{"compound": "Cu3 La5 O30 Sc10 Tm3", "space_group": "No. 4", "system": "at 300 kelvin", "method": "ML-r2SCAN", "isochoric heat capacity [MJ/(m³ K)]": 2.6}
{"compound": "Cd1 K4 P2", "space_group": "No. 166", "system": "at 300 kelvin", "method": "ML-r2SCAN+rVV10", "isochoric heat capacity [MJ/(m³ K)]": 1.1}
{"compound": "Ba3Te4Cl2", "space_group": "C2/c", "system": "at 300 K", "method": "ML-r2SCAN+rVV10", "isochoric heat capacity [MJ/(m³ K)]": 1.1}
{"compound": "CaLa2O4", "space_group": "Pnma", "system": "at 300 K", "method": "ML-r2SCAN", "isochoric heat capacity [MJ/(m³ K)]": 2.2}
{"compound": "Ca1 Fe1 O5 V1", "space_group": "No. 15", "system": "at 300 kelvin", "method": "ML-r2SCAN+U", "isochoric heat capacity [MJ/(m³ K)]": 2.4}
{"compound": "Ga1 Lu2 O12 Ta3", "space_group": "No. 4", "system": "at 300 kelvin", "method": "ML-r2SCAN", "isochoric heat capacity [MJ/(m³ K)]": 2.7}
{"compound": "Ca1 O6 Te1 Ti1", "space_group": "No. 31", "system": "at 300 kelvin", "method": "ML-r2SCAN", "isochoric heat capacity [MJ/(m³ K)]": 2.4}
{"compound": "Ga1 Ni1 O4 Rh1", "space_group": "No. 91", "system": "at 300 kelvin", "method": "ML-r2SCAN+U", "isochoric heat capacity [MJ/(m³ K)]": 2.9}
{"compound": "MgBe3Hg3PbS8", "space_group": "I-42d", "system": "at 300 K", "method": "ML-r2SCAN", "isochoric heat capacity [MJ/(m³ K)]": 1.7}
{"compound": "Ge3 S5", "space_group": "No. 193", "system": "at 300 kelvin", "method": "ML-r2SCAN", "isochoric heat capacity [MJ/(m³ K)]": 1.5}
{"compound": "Rb4 S13 Se1 Tl6 Y2", "space_group": "No. 11", "system": "at 300 kelvin", "method": "ML-r2SCAN", "isochoric heat capacity [MJ/(m³ K)]": 1.4}
{"compound": "SrMgB2O5", "space_group": "P21/c", "system": "at 300 K", "method": "ML-r2SCAN", "isochoric heat capacity [MJ/(m³ K)]": 2.3}
{"compound": "Ag1 Cd1 Cu1 Se4 Si1", "space_group": "No. 7", "system": "at 300 kelvin", "method": "ML-r2SCAN", "isochoric heat capacity [MJ/(m³ K)]": 1.6}
{"compound": "Mg3WS3", "space_group": "Cmcm", "system": "at 300 K", "method": "ML-r2SCAN", "isochoric heat capacity [MJ/(m³ K)]": 2.1}
{"compound": "Mg1 Se3 Th1", "space_group": "No. 42", "system": "at 300 kelvin", "method": "ML-r2SCAN", "isochoric heat capacity [MJ/(m³ K)]": 1.6}
{"compound": "In1 Se3 Y1", "space_group": "No. 160", "system": "at 300 kelvin", "method": "ML-r2SCAN+rVV10", "isochoric heat capacity [MJ/(m³ K)]": 1.4}
{"compound": "AlPuO4", "space_group": "Pbcn", "system": "at 300 K", "method": "ML-r2SCAN+U", "isochoric heat capacity [MJ/(m³ K)]": 2.7}
{"compound": "Al1 In3 K4 P4", "space_group": "No. 6", "system": "at 300 kelvin", "method": "ML-r2SCAN", "isochoric heat capacity [MJ/(m³ K)]": 1.3}
{"compound": "La2 O7 Pb2", "space_group": "No. 227", "system": "at 300 kelvin", "method": "ML-r2SCAN", "isochoric heat capacity [MJ/(m³ K)]": 2.3}
{"compound": "Ag1 As1 S3 Te1", "space_group": "No. 11", "system": "at 300 kelvin", "method": "ML-r2SCAN", "isochoric heat capacity [MJ/(m³ K)]": 1.6}
{"compound": "orthorhombic DyMnO3", "system": "at 300 kelvin", "method": "ML-r2SCAN+U", "isochoric heat capacity [MJ/(m³ K)]": 2.9}
{"compound": "Ga1 K2 O4 Sb1", "space_group": "No. 11", "system": "at 300 kelvin", "method": "ML-r2SCAN+U", "isochoric heat capacity [MJ/(m³ K)]": 2.0}
{"compound": "O4 Sb1 Sr1", "space_group": "No. 12", "system": "at 300 kelvin", "method": "ML-r2SCAN", "isochoric heat capacity [MJ/(m³ K)]": 2.1}
{"compound": "Sc2SrO4", "space_group": "Pbam", "system": "at 300 K", "method": "ML-r2SCAN", "isochoric heat capacity [MJ/(m³ K)]": 2.6}
{"compound": "Ba3 I2 O4", "space_group": "No. 15", "system": "at 300 kelvin", "method": "ML-r2SCAN+rVV10", "isochoric heat capacity [MJ/(m³ K)]": 1.4}
{"compound": "NaSc5Se8", "space_group": "F-43m", "system": "at 300 K", "method": "ML-r2SCAN", "isochoric heat capacity [MJ/(m³ K)]": 1.5}
{"compound": "Sc6IrO12", "space_group": "R-3", "system": "at 300 K", "method": "ML-r2SCAN", "isochoric heat capacity [MJ/(m³ K)]": 2.8}
{"compound": "Al1 B1 Sr4 Te8", "space_group": "No. 11", "system": "at 300 kelvin", "method": "ML-r2SCAN+rVV10", "isochoric heat capacity [MJ/(m³ K)]": 1.2}
{"compound": "O2 S1 Y2", "space_group": "No. 164", "system": "at 300 kelvin", "method": "ML-r2SCAN", "isochoric heat capacity [MJ/(m³ K)]": 2.1}
{"compound": "K1 Na1 O3 Zr1", "space_group": "No. 33", "system": "at 300 kelvin", "method": "ML-r2SCAN", "isochoric heat capacity [MJ/(m³ K)]": 2.2}
{"compound": "AlGaGeSe", "space_group": "I-42d", "system": "at 300 K", "method": "ML-r2SCAN+rVV10", "isochoric heat capacity [MJ/(m³ K)]": 1.6}
{"compound": "Br5 F1 Rb2 U1", "space_group": "No. 148", "system": "at 300 kelvin", "method": "ML-r2SCAN+U", "isochoric heat capacity [MJ/(m³ K)]": 1.1}